Learned estimates of DFT results for known or invented materials

Compound; Space group; System; Functional; Remark; Result
orthorhombic CoO6PbSb; Cmce; -; ML-r²SCAN+U; -; ΔE to next VB (same spin) 0.072 eV
trigonal cesium hexafluorostannate (Cs2SnF6); P-3m1; -; ML-r²SCAN+U; -; maximum phonon frequency 580 cm⁻¹
monoclinic O13RaRe2SrTi2; P2_1/m; -; ML-HSE06, of the electrons alone, at long wavelengths; -; index of refraction 1.94
triclinic H6MgN2Se4; P-1; -; ML-r²SCAN + spin-orbit coupling; -; conduction-band spin-splitting constant α 0.0000 eV Å
TbSn3Bi5; P4/mmm; -; ML-r²SCAN+rVV10; -; θD 130 K
tetragonal AgCs2F6Mn; I4/mmm; -; ML-r²SCAN+U; -; ΘCW 48 K
MgAl2SiP4; I-4; at 300 K; ML-r2SCAN meta-GGA; -; lattice contribution to the thermal diffusivity 22.6 mm²/s
trigonal Cl6KLaMg; P-31c; -; ML-r²SCAN+rVV10; -; hole density-of-states effective mass 16.3 mₑ
cubic IrMoSiV; F-43m; -; ML-r2SCAN meta-GGA; -; stiffness matrix element C12 193 GPa
hexagonal InN2PSi4; P-6m2; -; ML-r2SCAN meta-GGA; -; reflectance R(λ_dip) 32.9 %
tetragonal Ba6Ga7Pd4Pt6Sr2; P-4m2; -; ML-r2SCAN meta-GGA; -; stiffness matrix element C13 42 GPa
rhombohedral Ag2PdPt2S7Sr; R-3; -; ML-r2SCAN meta-GGA; -; ∂Eg/∂p -15 meV/GPa
orthorhombic CaO35SeTi7Y14; Pnma; -; ML-r2SCAN meta-GGA; -; DOS effective mass md* of the conduction band 8.5 mₑ
La2ZnIn; P4/mmm; -; ML-r2SCAN meta-GGA; -; density 6.58 g cm⁻³
SnNb2O7; P21/c; -; ML-r²SCAN+rVV10 shifted to the HSE06 gap; -; n at 589 nm 2.26
YAs on AlN(0001); -; -; ML-r²SCAN with HSE06 band edges; this method failed a lab check; EF − Ev at the interface 3.23 eV
monoclinic C10H8O2; P2_1; -; ML-r²SCAN+rVV10 shifted to the HSE06 gap; -; η_max of an ideal 0.5 μm thick solar cell (direct transitions only) 0.8 %
monoclinic Co3O8Sr2; C2; -; ML-r²SCAN+U shifted to the HSE06 gap; -; n at 589 nm 2.69
orthorhombic N2O6Zn; Pbcn; -; ML-DD-r²SCANH with spin-orbit coupling; -; offset of the lowest direct gap above the band gap computed with DD-r²SCANH 0.028 eV
rhombohedral Fe8OTa3; R3m; -; ML-r2SCAN meta-GGA; -; formation energy with SOC -0.30 eV atom⁻¹
rhombohedral BRhS3 (01-12) surface; R-3c; -; ML-r2SCAN meta-GGA; -; filled surface-state position with respect to the VB maximum 0.220 eV
monoclinic ordered AlAs0.5Sb0.5; Pm; -; ML-r2SCAN meta-GGA; -; h⁺ polaron eff. mass 0.360 mₑ
TaNbSnN; R-3m; -; ML-r2SCAN meta-GGA; -; D(EF) 0.449 per eV per atom
rhombohedral AuF6Ga; R-3; temperature: 300 K; ML-r2SCAN meta-GGA; -; median relaxation time τ of the heat carriers 11.5 ps